compound, space group, system, theory, remark, ionization potential [eV]
monoclinic KFeAs2O7 (100), P2_1/c, from the bulk band edges, ML-r²SCAN+U, -, 7.7
LaSF, P63/mmc, "(0001) surface, from the bulk band edges", ML-r2SCAN, -, 5.9
cubic potassium platinum iodide (K2PtI6), Fm-3m, "(111) facet, from the bulk band edges", ML-HSE06, -, 6.1
Ba2SnS4, I4/mmm, "(001) surface, from the bulk band edges", ML-r2SCAN, -, 4.6
orthorhombic SrCu2SiSe4 (100), I222, from the bulk band edges, ML-r²SCAN+rVV10, -, 4.5
orthorhombic lutetium titanium oxide (Lu2TiO5), Ama2, "(010) facet, from the bulk band edges", ML-HSE06, -, 7.5
FeWO4Cl, P4/nmm, "(001) surface, from the bulk band edges", ML-HSE06, -, 8.9
orthorhombic lithium magnesium indium phosphide (LiMgIn3P4), I222, "(100) facet, from the bulk band edges", ML-HSE06, -, 5.5
rhombohedral rubidium praseodymium selenide (RbPrSe2), R-3m, "(10-11) facet, from the bulk band edges", ML-HSE06, 4f levels left out, 4.8
orthorhombic CoTeWO5 (001), Pbcn, from the bulk band edges, ML-r²SCAN+U, -, 6.3
orthorhombic zinc titanium oxide (Zn3TiO5), Pmn2_1, "(010) facet, from the bulk band edges", ML-HSE06, -, 7.4
triclinic TiO(CO3), P-1, "(01-1) facet, from the bulk band edges", ML-r²SCAN+rVV10, -, 8.4
orthorhombic calcium titanium oxide (Ca2TiO4), Pbam, "(110) facet, from the bulk band edges", ML-r2SCAN, -, 4.1
tetragonal erbium niobium oxide (ErNbO4), I4_1/amd, "(101) facet, from the bulk band edges", ML-HSE06, 4f levels left out, 6.9
hexagonal magnesium gallium nitride (Mg3GaN3), P6_3/mmc, "(11-20) facet, from the bulk band edges", ML-HSE06, -, 5.0
rhombohedral CdGaSbO (11-20), R3m, from the bulk band edges, ML-r²SCAN+rVV10, -, 4.5
BeGaAsTe, R3m, "(11-20) surface, from the bulk band edges", ML-r²SCAN+rVV10, -, 5.1
trigonal Li2MgZn3In2Se8 (10-10), P-3m1, from the bulk band edges, ML-HSE06, -, 6.1
triclinic scandium tantalum nitride (ScTa3N6), P1, "(1-10) facet, from the bulk band edges", ML-r2SCAN, -, 5.8
NiGeSeF2, C2/m, "(001) surface, from the bulk band edges", ML-HSE06, -, 6.1
monoclinic HfSi2O6 (010), C2/c, from the bulk band edges, ML-r2SCAN, -, 8.0
tetragonal AcAgOSe (101), P4/nmm, from the bulk band edges, ML-HSE06, -, 4.8
monoclinic strontium erbium fluoride (SrErF5), C2/c, "(310) facet, from the bulk band edges", ML-HSE06, 4f levels left out, 9.9
triclinic BaTiAlSi3PO13 (10-1), P-1, from the bulk band edges, ML-HSE06, -, 8.7